Neural-network predictions for possibly hypothetical materials (not simulated directly).

ML-r²SCAN predicts that the orthorhombic CeY2H6(103) surface (Immm) has a workfunction of 2.65 eV.

ML-r²SCAN gives the trigonal CaAg8Bi3(10-10) surface (P3m1) a workfunction of 4.15 eV.

ML-r²SCAN predicts that the tetragonal Y3Ni4B4N3(001) surface (I4/mmm) has a workfunction of 2.42 eV.

ML-r²SCAN predicts that the hexagonal MnV2C2(10-10) surface (P63/mmc) has a workfunction of 4.29 eV.

ML-r²SCAN+rVV10 predicts that the orthorhombic PuSb(212) surface (Pmmm) has a workfunction of 3.71 eV.

ML-r²SCAN gives the tetragonal YMgC(210) surface (P4/nmm) a workfunction of 2.98 eV.

ML-r²SCAN predicts that the tetragonal Fe4Pd(120) surface (I4/m) has a workfunction of 4.13 eV.

ML-r²SCAN predicts that the trigonal ScZn2Al(0001) surface (P-3m1) has a workfunction of 4.13 eV.